* RuSbTe (space group P21/c), Cr on Te's site, in the growth that favours it most: ML-r²SCAN with HSE06 band edges (remark: further charges may be stable) defect formation energy at mid-gap 2.06 eV
* hexagonal WS$_2$ (space group No. 194), Ba incorporated on the S sublattice (Ba$_{S}$): an ML model of the study of a defect (r²SCAN+rVV10, against HSE06's band edges) (remark: further charges may be stable) formation energy of the defect with the Fermi level at mid-gap, under growth conditions that favour it 5.24 eV
* orthorhombic BiInSe$_3$ (space group No. 36), In vacancy defect (Vac$_{In}$), in the growth regime where the defect forms most readily: ML-r²SCAN+rVV10 with HSE06 band edges (remark: further charges may be stable) defect formation energy at mid-gap 1.31 eV
* Mg4ZrN4 (space group P-1), Er on Zr's site, in the growth that favours it most: ML-r²SCAN with HSE06 band edges (remark: further charges may be stable) defect formation energy at mid-gap 1.14 eV